Y2Si5 (C2/m)
functional: ML-r2SCAN meta-GGA
predicted band gap: 0.0 eV